A fitted model's guesses (not calculations):

RuAl(110)/Ta$_2$O$_5$(100) | ML-r2SCAN+rVV10 (remark: this method failed a lab check) | interfacial cleavage energy 1.3 J m-2
1L-GeS contacted by NbSe$_2$ | ML-r2SCAN+rVV10 with HSE06 band edges (remark: this method failed a lab check) | Schottky barrier Φ$_n$ 2.1 eV
Gd4SmSc3O12 in Cm | ML-r2SCAN meta-GGA | bulk elastic modulus 161 GPa
amorphous As87Ba13 oxynitride with 19% N | ML-r2SCAN+rVV10 (remark: a learned potential made the glass) | Young's modulus 48 GPa
Fe$_2$WO$_6$ in P321 | ML-r2SCAN meta-GGA | optical dielectric constant calculated with r2SCAN 7.0
Np$_3$At in Cmcm, (100) surface | ML-r2SCAN meta-GGA | E$_{vac}$ − E$_F$ 3.3 eV
Pt(001)/LiGaO$_2$(100) | ML-r2SCAN+rVV10 with HSE06 band edges | Schottky barrier Φ$_n$ 2.2 eV
Sc$_3$SeS$_3$ in Cm, (100) surface | ML-r2SCAN+rVV10 | E$_{vac}$ − E$_F$ 3.7 eV
1L-SnO contacted by Zr(0001) | ML-r2SCAN+rVV10 | rigid work of separation 1.6 J m-2
Sr$_2$ScO$_3$Cl in P$\bar{4}$2$_1$m | ML-HSE06 hybrid DFT | estimated energy gap 5.5 eV
C$_2$H$_8$N$_5$O$_3$P in P2$_1$/c, (100) surface, from the bulk band edges | ML-HSE06 hybrid DFT | IP 7.0 eV
Hf$_4$MnRh$_3$ in P4/mmm | ML-r2SCAN meta-GGA | rigidity modulus 59 GPa